Approximate values from a learned model

Calculations on In₆Mn₆Mg₃Te (P4/mmm) with ML-r2SCAN meta-GGA yield a plasmonic FOM (−Re ε/Im ε) at 633 nm of 0.4. Calculations on RbAgF4 (I4/mcm) with ML-r2SCAN meta-GGA yield a DOS effective mass md* of the conduction band of 14 m0. Calculations on MnZn₆O₈ (Fm3̄m) with ML-r2SCAN+U yield a net magnetization of 0.09 T. With ML-r2SCAN+rVV10, against HSE06's band edges, we obtain for a H interstitial defect (Hᵢ) in Ga₂InSb₃ (P4̄m2) a trap depth of the deepest defect level, relative to the nearest band edge of 0.15 eV. With ML-r2SCAN meta-GGA, we obtain for SnCu₃Ca₂Sb₄ (P4̄m2) an imaginary part of the interband dielectric function at 1.25 eV of 12. With ML-r2SCAN meta-GGA, we obtain for Li₈As₂Te (I4₁md) a largest piezoelectric energy harvesting (PEH) figure of merit of 0.7 GPa. Calculations on Fd-3m Bi2Ir2O7(110) on Pm-3m YPd3(100), fit 3 with ML-r2SCAN+rVV10 yield a contact potential difference Φ(Bi₂Ir₂O₇) − Φ(YPd₃) of 0.5 eV. With ML-r2SCAN+rVV10, we obtain for C14H30Ca8O4Pt (P-1) a binding energy per atom relative to free atoms (SOC included) of 4.4 eV/atom.